Estimates for ideal, clean interfaces

We ran ML-r2SCAN+rVV10 on NbC(110) with an Al(111) overlayer (remark: this method has passed no lab check, and failed one on pairs that react) and found that its separation work is 3.39 J m⁻².

We ran ML-r2SCAN+rVV10 on the PrAlO3(01-12) (R-3c)/GeAsSe(001) (Pnna) interface and found that its ideal work of separation (W_sep) is 0.54 J m⁻².

When the Y5Ge3(0001) (P63/mcm)/Li3P(10-10) (P63/mmc) interface is calculated with ML-r2SCAN+rVV10 (remark: this method failed a lab check: work of separation), the ideal work of separation (W_sep) is 1.52 J m⁻².

We ran ML-r2SCAN+rVV10 on the In(101) (I4/mmm)/TbZn(110) (Pm-3m) interface and found that its ideal work of separation (W_sep) is 1.83 J m⁻².

When the Sn(100) (I41/amd)/TiB2(10-11) (P6/mmm) interface is calculated with ML-r2SCAN+rVV10, the ideal work of separation (W_sep) is 1.88 J m⁻².

When the Rh2O3(100) (Pbcn)/Ho2O3(100) (Ia-3) interface is calculated with ML-r2SCAN+rVV10, the ideal work of separation (W_sep) is 1.64 J m⁻².

When the LiCoO2(10-14) (R-3m)/Ba2ZnO3(001) (C2/c) interface is calculated with ML-r2SCAN+rVV10, the ideal work of separation (W_sep) is 1.13 J m⁻².

When the ScF3(110) (Pm-3m)/BaSnO3(100) (Pm-3m) interface is calculated with ML-r2SCAN+rVV10, the ideal work of separation (W_sep) is 0.9 J m⁻².

We ran ML-r2SCAN+rVV10 on the Pt(111) (Fm-3m)/As2S3(010) (P21/c) interface (remark: this method failed a lab check: work of separation) and found that its ideal work of separation (W_sep) is 1.26 J m⁻².

We ran ML-r2SCAN+rVV10 on the LaTe(100) (Fm-3m)/PrMg(110) (Pm-3m) interface and found that its ideal work of separation (W_sep) is 1.02 J m⁻².

We ran ML-r2SCAN+rVV10 on the NdGaO3(001) (Pnma)/BiTaO4(110) (Pnna) interface and found that its ideal work of separation (W_sep) is 1.99 J m⁻².

When the Mo2N(001) (I41/amd)/MgCl2(0001) (P-3m1) interface is calculated with ML-r2SCAN+rVV10 (remark: this method failed a lab check: work of separation), the ideal work of separation (W_sep) is 0.45 J m⁻².